Estimates for ideal, clean interfaces

Compound, Theory, Remark, Result
TmTl(111)/tetragonal GeO2(101) interface, ML-predicted r2SCAN+rVV10, this method failed a lab check: work of separation, work of separation (WoS) 3.06 J/m²
Be(0001) on cubic perovskite-type KTaO3(110), ML-predicted r2SCAN+rVV10, this method failed a lab check: a work of adhesion's change between two substrates, interfacial cleavage energy 0.97 J/m²
Y3Ge5(001)/RbGeI3(110) interface, ML-predicted r2SCAN+rVV10, this method failed a lab check: work of separation, work of separation (WoS) 0.42 J/m²
ZrRu(100)/Bi2MgO6(100) interface, ML-predicted r2SCAN+rVV10, this method failed a lab check: work of separation, work of separation (WoS) 7.02 J/m²
NiS(11-20)/ScAl3(111) interface, ML-predicted r2SCAN+rVV10, -, work of separation (WoS) 2.14 J/m²
Ti2AlC(0001)/SrMg2Bi2(0001) interface, ML-predicted r2SCAN+rVV10, this method failed a lab check: work of separation, work of separation (WoS) 2.2 J/m²
Cr3C(011)/cubic LaAlO3(110) interface, ML-predicted r2SCAN+rVV10, this method failed a lab check: work of separation, work of separation (WoS) 2.6 J/m²
TaB(010)/Cu2SnS3(010) interface, ML-predicted r2SCAN+rVV10, this method failed a lab check: work of separation, work of separation (WoS) 3.37 J/m²
TiRe(100)/SrCN2(01-12) interface, ML-predicted r2SCAN+rVV10, this method failed a lab check: work of separation, work of separation (WoS) 1.36 J/m²
TiTe2(0001)/RbTmO2(10-11) interface, ML-predicted r2SCAN+rVV10, this method failed a lab check: work of separation, work of separation (WoS) 0.33 J/m²
GaSe(0001) [P63/mmc]/MgAl2Se4(0001) interface, ML-predicted r2SCAN+rVV10, -, work of separation (WoS) 0.26 J/m²
Mo2C(111)/SiTe2(01-11) interface, ML-predicted r2SCAN+rVV10, -, work of separation (WoS) 3.02 J/m²
Cu3Al(001)/Fe4N(100) interface, ML-predicted r2SCAN+rVV10, -, work of separation (WoS) 3.48 J/m²
Cmcm TiSi2(021) on Pm-3n Nb3Pt(110), ML-predicted r2SCAN+rVV10, -, work of separation (WoS) 4.39 J/m²
Ta4AlC3(0001)/Co2MnGe(110) interface, ML-predicted r2SCAN+rVV10, -, work of separation (WoS) 4.74 J/m²
Ac(111)/V8N(100) interface, ML-predicted r2SCAN+rVV10, -, work of separation (WoS) 2.69 J/m²
Ta3Al2C(110)/RuIn3(101) interface, ML-predicted r2SCAN+rVV10, this method failed a lab check: work of separation, work of separation (WoS) 3.17 J/m²
HgF2(111)/RbHoO2(10-14) interface, ML-predicted r2SCAN+rVV10, -, work of separation (WoS) 1.21 J/m²
tetragonal MoO2(101)/La4Ti3O12(0001) interface, ML-predicted r2SCAN+rVV10, this method failed a lab check: work of separation, work of separation (WoS) 1.3 J/m²
Cs2S(001)/SrCaSi(100) interface, ML-predicted r2SCAN+rVV10, -, work of separation (WoS) 0.62 J/m²
PtSn(10-10)/Sn(100) interface, ML-predicted r2SCAN+rVV10, -, work of separation (WoS) 1.5 J/m²
Zn(0001) on B-ended AlB2(0001) (aluminium diboride structure), ML-predicted r2SCAN+rVV10, "this method has passed no lab check, and failed one on pairs that react", interfacial cleavage energy 1.52 J/m²
F-43m GaAs(110) on Fm-3m K2SnCl6(110), ML-predicted r2SCAN+rVV10, -, work of separation (WoS) 0.29 J/m²
Fd-3m LuRh2(110) on P63/mmc NbSe2(0001), ML-predicted r2SCAN+rVV10, -, work of separation (WoS) 2.12 J/m²